Approximate values: calculated results with some random noise added.

Note on a pair made of titanium-site aluminum and oxygen-site nitrogen in anatase TiO₂ (I4₁/amd, no. 141) (remark: the host may rearrange around Al_Ti–N_O(0)): metastable transition level below conduction band (+1/0) with approximate HSE06 hybrid DFT is about 0.83 eV.
Method: approximate r²SCAN (VASP, relaxed); property: segregation energy from the bulk; structure: wide sample 3 of the a-Ti₀.₅₀(Si,Ge)0.50/Si₀.₅Ge₀.₅ contact stack with S in place of Si in the film (site 23, coordination shell of 7 Ti, 1 Ge and 1 Si); value: -2.49 eV.
The entry for a pair made of nitrogen-site carbon and gallium-site indium in α-GaN records the approximate r2SCAN meta-GGA lowest energy found relative to the nearest pair (charge -1, 4.54 Å apart) as -0.02 eV.
Approximate r2SCAN meta-GGA puts the unrelaxed work of separation for Al₂O₃ with a largely disordered Hf₃Au overlayer, with 2 interfacial O atoms per nm² (remark: a learned potential made the glass) at about 4.1 J/m².
Next is a pair made of a hydrogen interstitial defect and a hydrogen interstitial defect in h-BN (P6₃/mmc, no. 194), where approximate HSE06 hybrid DFT puts the transition level above valence band (0/-2) at about 5.0 eV.
According to approximate HSE06 hybrid DFT, the binding energy (positive if they attract) (Fermi level at mid-gap) for Ge on Ga's site next to Ti on Ga's site in β-Ga2O3 (C2/m) equals -0.1 eV.
The predicted segregation energy from the bulk for the sulfur dopant replacing germanium at film site 7, next to 4 Ti and 1 Ge atoms, in sample 2 of an amorphous Ti₀.₅₀Ge₀.₅₀ contact to germanium, using approximate r²SCAN (VASP, relaxed, k points: 4), is -3.2 eV.
The approximate r²SCAN+rVV10 with HSE06 band edges prediction for the valence offset (film less substrate) of Pnnm CaCl₂(010) on an Ia3̄ Y₂O₃(110) substrate is about -0.13 eV.
The energy relative to the main interface site (in place of Ge, in the sixth atomic layer of Si0.75Ge0.25) for S substituting for Ge or Si at the Si/Si₀.₇₅Ge₀.₂₅(001) interface (areal density 1.66 × 10¹⁴ cm⁻²) (remark: the alloy is an ordered stand-in), according to approximate r2SCAN meta-GGA, is -0.04 eV.
The migration barrier (in all three dimensions) obtained with approximate r2SCAN meta-GGA for Sb migration by the interstitial mechanism in CaF2 (Fm-3m, fluorite-type, charge -1) (remark: The lowest form's or the saddle's largest moves, in the smaller cell and then in HSE06, add up to over 0.8 Å, so HSE06's value is less sure) is about 0.31 eV.
Q: What is the approximate r2SCAN meta-GGA segregation energy (from the interior of Si) for interstitial hydrogen at the interface of Si₀.₇₅Ge₀.₂₅ grown on (001)-oriented silicon (areal density 1.69 × 10¹⁴ cm⁻²) (remark: the alloy is an ordered stand-in)? A: 0.0 eV.
System: the Si(001)–Rh₂Si interface, with La segregation (remark: this method failed its lab check); functional: approximate r²SCAN with HSE06 band edges; electron barrier: 0.42 eV.
Modelling Moᵢ diffusion in bixbyite Y₂O₃ (+2 charge state, unpaired electrons: 2) (remark: If the spin changes on the way, to 4 unpaired electrons, the barrier in r2SCAN could be as low as 2.21 eV; If the spin changes on the way, to 4 unpaired electrons, the barrier in HSE06 could be as low as 2.28 eV) with approximate HSE06 hybrid DFT, one finds that the migration barrier (in all three dimensions) is about 2.35 eV.
